ML-r2SCAN gives a (001)-oriented surface of chromium tetrafluoride (CrF4) [I4/mmm, tetragonal] an IP of 9.14 eV.
ML-r2SCAN+rVV10 predicts that Al(SO4)F [P-1] has an elastic shear modulus of 58 GPa.
ML-r2SCAN predicts that GaN(0001) with a HfW2 overlayer has an interface energy E_int of -1.43 J/m2.
an ML model of a dielectric-dependent hybrid+SOC predicts that a CaTi0.25Zr0.75O3/KTaO3 heterostructure, pseudomorphic on KTa0.5Nb0.5O3(001) (remark: this method failed a lab check) has a conduction-band edge of KTaO3 above that of CaZr0.75Ti0.25O3 of -1.06 eV.
ML-r2SCAN with HSE06's shift gives amorphous MgHfOx (Mg:Hf = 54:46) (remark: a learned potential made the glass; this method failed a lab check) a predicted Tauc band gap of 5.52 eV.
ML-r2SCAN+rVV10 predicts that Ca2ZnP2 [P6_3/mmc, hexagonal] (remark: without LO-TO splitting) has a highest Γ-point phonon frequency of 338 cm⁻¹.
ML-r2SCAN gives a-HfO2 covered by largely disordered La3Ir, with 7 interfacial O atoms per nm² (remark: a learned potential made the glass; this method failed a lab check) a WF_eff of 3.33 eV.
ML-r2SCAN predicts that zinc arsenate (Zn3(AsO4)2) [Aea2, orthorhombic] has a bulk modulus of 81 GPa.